Lu$_3$AuO$_6$ (P-1)
functional: ML-r2SCAN
elastic stiffness C13: 119 GPa

Sr3Ge3IrPd (P3)
functional: ML-r2SCAN
energy of cohesion: 4.2 eV/atom